ML-r²SCAN predicts that Ta<sub>3</sub>Ga<sub>8</sub> (space group C2/m, no. 12) has a predicted electronic band gap of 0.00 eV.
ML-r2SCAN with HSE06's shift gives SiO<sub>2</sub>-B<sub>2</sub>O<sub>3</sub>-BaO glass (molar ratio 85.4:8.1:6.5) (remark: a learned potential made the glass; this method failed a lab check) a predicted Tauc bandgap E<sub>g</sub> of 7.23 eV.